Neural-network predictions for real and hypothetical materials (not first-principles results).

K$_{2}$CdSiS$_{4}$ (Pmn2$_{1}$), Vac$_{\mathrm{S}}$ by ML-HSE06 (remark: further charges may be stable) => transition level above valence band (0/-1) 3.34 eV
Cd3BeTe4 (I-42m), Mn on Be's site by ML-r2SCAN+rVV10 with HSE06 band edges (remark: further charges may be stable) => transition level above valence band (0/-1) 2.10 eV
RbAgPo (P6$_{3}$/mmc), Sr$_{\mathrm{Rb}}$ by ML-HSE06 (remark: further charges may be stable) => transition level above valence band (0/-1) 0.87 eV
Cu$_{2}$ZnSiTe$_{3}$S (Cm), P$_{\mathrm{Si}}$ by ML-r2SCAN with HSE06 band edges (remark: further charges may be stable) => transition level above valence band (0/-1) 0.74 eV
MgZnSe$_{2}$ (Pna2$_{1}$), Li$_{\mathrm{Zn}}$ by ML-r2SCAN+rVV10 with HSE06 band edges (remark: further charges may be stable) => transition level above valence band (0/-1) 0.58 eV
CaAuN (F-43m), Au vacancy by ML-r2SCAN with HSE06 band edges (remark: further charges may be stable) => transition level above valence band (0/-1) 0.33 eV
La2O2Se (P-3m1), Mg on La's site by ML-r2SCAN with HSE06 band edges (remark: further charges may be stable) => transition level above valence band (0/-1) 0.36 eV
RhSbS (P2$_{1}$/c), As$_{\mathrm{S}}$ by ML-HSE06 (remark: further charges may be stable) => transition level above valence band (0/-1) 0.00 eV
LaTa$_{3}$O$_{9}$ (C2/m), Ti$_{\mathrm{Ta}}$ by ML-DD-RSH-CAM (remark: further charges may be stable) => transition level above valence band (0/-1) 1.63 eV
Cu$_{2}$SbAlTe$_{4}$ (Cc), Vac$_{\mathrm{Al}}$ by ML-r2SCAN+rVV10 with HSE06 band edges (remark: further charges may be stable) => transition level above valence band (0/-1) 0.00 eV
HfGeO$_{4}$ (Cmmm), N$_{\mathrm{O}}$ by ML-HSE06 (remark: further charges may be stable) => transition level above valence band (0/-1) 1.95 eV
Zr4H6N7NaO2 (P21/c), H vacancy by ML-r2SCAN+rVV10 with HSE06 band edges (remark: further charges may be stable) => transition level above valence band (0/-1) 1.00 eV
CuZn$_{3}$InS$_{5}$ (P1), Ca$_{\mathrm{S}}$ by ML-r2SCAN with HSE06 band edges (remark: further charges may be stable) => transition level above valence band (0/-1) 1.87 eV
Cu$_{3}$NbTe$_{4}$ (P$\bar{4}$3m), N$_{\mathrm{Te}}$ by ML-HSE06 (remark: further charges may be stable) => transition level above valence band (0/-1) 0.14 eV
Sr$_{2}$MgBiSb (Cmc2$_{1}$), Sn$_{\mathrm{Bi}}$ by ML-r2SCAN+rVV10 with HSE06 band edges (remark: further charges may be stable) => transition level above valence band (0/-1) 0.27 eV
Bi5Te4PS6 (I41/a), As on S's site by ML-r2SCAN+rVV10 with HSE06 band edges (remark: further charges may be stable) => transition level above valence band (0/-1) 0.17 eV
FeAl2Sb3 (P3m1), Sb on Al's site by ML-HSE06 (remark: further charges may be stable) => transition level above valence band (0/-1) 1.01 eV
Li$_{2}$ScHfN$_{3}$ (R3m), Ni$_{\mathrm{Sc}}$ by ML-r2SCAN with HSE06 band edges (remark: further charges may be stable) => transition level above valence band (0/-1) 0.72 eV
MgBe2S3 (Cc), Cr on Mg's site by ML-r2SCAN with HSE06 band edges (remark: further charges may be stable) => transition level above valence band (0/-1) 3.22 eV
CuBeGaSe$_{3}$ (Cm), F$_{\mathrm{Se}}$ by ML-DD-RSH-CAM (remark: further charges may be stable) => transition level above valence band (0/-1) 1.22 eV
SrO (Fm$\bar{3}$m), C$_{\mathrm{O}}$ by ML-HSE06 (remark: further charges may be stable) => transition level above valence band (0/-1) 3.38 eV
Ag$_{2}$W$_{2}$O$_{7}$ (P$\bar{1}$), Nb$_{\mathrm{W}}$ by ML-r2SCAN with HSE06 band edges (remark: further charges may be stable) => transition level above valence band (0/-1) 0.64 eV
MgSiO$_{3}$ (Pbca), Ga$_{\mathrm{Si}}$ by ML-r2SCAN with HSE06 band edges (remark: further charges may be stable) => transition level above valence band (0/-1) 1.74 eV
Ca3Rh2Si3O12 (Ia-3d), Ca on Rh's site by ML-r2SCAN with HSE06 band edges (remark: further charges may be stable) => transition level above valence band (0/-1) 0.92 eV
CdAl$_{2}$Te$_{4}$ (I$\bar{4}$), Li$_{\mathrm{Cd}}$ by ML-r2SCAN+rVV10 with HSE06 band edges (remark: further charges may be stable) => transition level above valence band (0/-1) 0.25 eV
LaTaO$_{4}$ (C2/c), Vac$_{\mathrm{Ta}}$ by ML-r2SCAN with HSE06 band edges (remark: further charges may be stable) => transition level above valence band (0/-1) 2.00 eV
Ca$_{3}$Ag$_{6}$Ge$_{5}$S$_{18}$ (Imm2), Cl$_{\mathrm{S}}$ by ML-DD-RSH-CAM (remark: further charges may be stable) => transition level above valence band (0/-1) 1.27 eV
SO3 (Pnma), F on S's site by ML-HSE06 (remark: further charges may be stable) => transition level above valence band (0/-1) 3.53 eV
Mg3TeSe2 (Cc), Se vacancy by ML-DD-RSH-CAM (remark: further charges may be stable) => transition level above valence band (0/-1) 3.66 eV
Ca$_{11}$B$_{14}$O$_{32}$ (C2), Vac$_{\mathrm{B}}$ by ML-r2SCAN with HSE06 band edges (remark: further charges may be stable) => transition level above valence band (0/-1) 2.22 eV
K5AgP2 (P63/mmc), Mg on Ag's site by ML-DD-RSH-CAM (remark: further charges may be stable) => transition level above valence band (0/-1) 1.85 eV
P2O5 (Fdd2), N on O's site by ML-r2SCAN with HSE06 band edges (remark: further charges may be stable) => transition level above valence band (0/-1) 2.55 eV